Estimates for ideal, clean interfaces

| compound | method | remark | work of separation [J/m²] |
|---|---|---|---|
| Co(0001) on MoC(10−10) (tungsten carbide structure) | ML-estimated r²SCAN+rVV10 | this method has passed no lab check, and failed one on pairs that react | 4.73 |
| I4/mcm Hf$_{2}$Ge(112) deposited on C2/c CaAl$_{4}$O$_{7}$(100) | ML-estimated r²SCAN+rVV10 | this method failed a lab check: work of separation | 1.63 |
| Ia$\bar{3}$ Pr$_{2}$O$_{3}$(110) deposited on Fd$\bar{3}$m Ge(110) | ML-estimated r²SCAN+rVV10 | - | 1.46 |
| P63/mmc NiSb(10-11) on Fm-3m ThSe(100) | ML-estimated r²SCAN+rVV10 | - | 2.04 |
| I4/m Nb$_{5}$Te$_{4}$(110) deposited on R$\bar{3}$m LiPb(11$\bar{2}$0) | ML-estimated r²SCAN+rVV10 | - | 0.6 |
| P$\bar{6}$m2 ZrTe(11$\bar{2}$0) deposited on Im$\bar{3}$m Li(110) | ML-estimated r²SCAN+rVV10 | - | 1.23 |
| P4$_{2}$/mnm TaO$_{2}$(100) deposited on Pm$\bar{3}$m YAg(110) | ML-estimated r²SCAN+rVV10 | - | 1.88 |
| I4mm Pb$_{2}$ZrTiO$_{6}$(100) [perovskite (110)] deposited on I4/mmm PbF$_{4}$(001) | ML-estimated r²SCAN+rVV10 | - | 1.22 |
| P6$_{3}$/mmc Lu(0001) deposited on C2/m CuAl(001) | ML-estimated r²SCAN+rVV10 | - | 3.35 |
| I$\bar{4}$2d CuBS$_{2}$(101) deposited on C2/m Lu$_{2}$Si$_{2}$O$_{7}$(110) | ML-estimated r²SCAN+rVV10 | - | 0.99 |
| Fm$\bar{3}$m BaTe(100) deposited on Pa$\bar{3}$ SrN$_{2}$O$_{6}$(100) | ML-estimated r²SCAN+rVV10 | - | 0.3 |
| Fm-3m LaTe(100) on P63/mmc Nb2AlC(0001) | ML-estimated r²SCAN+rVV10 | - | 2.09 |
| P63/mmc Zr(0001) on Pm-3m FeCo(110) | ML-estimated r²SCAN+rVV10 | - | 4.49 |
| I$\bar{4}$2d CuInTe$_{2}$(103) deposited on P6$_{3}$/mmc AgAlO$_{2}$(10$\bar{1}$0) | ML-estimated r²SCAN+rVV10 | - | 0.5 |
| R$\bar{3}$m PdCoO$_{2}$(01$\bar{1}$2) deposited on I$\bar{4}$2d ZnGeP$_{2}$(101) | ML-estimated r²SCAN+rVV10 | this method failed a lab check: work of separation | 1.32 |
| M′-fergusonite-structured YTaO$_{4}$($\bar{1}$11) with a Fe(110) overlayer | ML-estimated r²SCAN+rVV10 | this method failed a lab check: a work of adhesion's change between two substrates | 1.41 |
| F$\bar{4}$3m AlP(110) deposited on P4mm BaTiO$_{3}$(100) | ML-estimated r²SCAN+rVV10 | - | 1.18 |
| F$\bar{4}$3m ZnTe(100) deposited on Fddd Sc$_{2}$S$_{3}$(001) | ML-estimated r²SCAN+rVV10 | - | 0.53 |
| Pnma TlAgTe(001) deposited on P6$_{3}$/mmc LiNbO$_{2}$(0001) | ML-estimated r²SCAN+rVV10 | - | 0.57 |
| P63/mmc Tc(0001) on Cmc21 Gd3GaO6(110) | ML-estimated r²SCAN+rVV10 | this method failed a lab check: work of separation | 1.59 |
| P6$_{3}$/mmc Zr$_{3}$Al$_{3}$C$_{5}$(0001) deposited on Pm$\bar{3}$m LaCd(110) | ML-estimated r²SCAN+rVV10 | - | 2.11 |
| P6$_{3}$/mmc Ru(0001) deposited on P6$_{3}$/mmc Tl(10$\bar{1}$0) | ML-estimated r²SCAN+rVV10 | - | 2.38 |
| Pnma LaInO$_{3}$(110) deposited on P6$_{3}$/mmc MgMoN$_{2}$(0001) | ML-estimated r²SCAN+rVV10 | - | 2.67 |
| P-6m2 MoP(0001) on Fd-3m YPt2(111) | ML-estimated r²SCAN+rVV10 | - | 4.32 |
| Fm$\bar{3}$m NaCl(100) deposited on F$\bar{4}$3m VFeSb(110) | ML-estimated r²SCAN+rVV10 | - | 0.42 |
| Fm$\bar{3}$m Al(111) deposited on Fd$\bar{3}$m Ge(100) | ML-estimated r²SCAN+rVV10 | this method failed a lab check: work of separation | 1.57 |
| P6$_{3}$/mmc Tm(0001) deposited on Pnma Nb$_{2}$C(201) | ML-estimated r²SCAN+rVV10 | - | 3.69 |
| Fm-3m AcH2(110) on Fm-3m Cu(111) | ML-estimated r²SCAN+rVV10 | - | 1.63 |
| Fm$\bar{3}$m Ca(111) deposited on C2/m MnPS$_{3}$(001) | ML-estimated r²SCAN+rVV10 | this method failed a lab check: work of separation | 1.84 |
| MoN-ended δ-MoN-structured MoN(11$\bar{2}$0) with a Zr(0001) overlayer | ML-estimated r²SCAN+rVV10 | this method has passed no lab check, and failed one on pairs that react | 4.53 |
| P$\bar{3}$1m Li$_{2}$ZrF$_{6}$(10$\bar{1}$0) deposited on P3$_{1}$21 AlAsO$_{4}$(10$\bar{1}$2) | ML-estimated r²SCAN+rVV10 | - | 0.63 |
| P6$_{3}$/mcm Ti$_{5}$Si$_{3}$(10$\bar{1}$0) deposited on I$\bar{4}$3d Bi$_{4}$Ge$_{3}$O$_{12}$(110) | ML-estimated r²SCAN+rVV10 | this method failed a lab check: work of separation | 3.36 |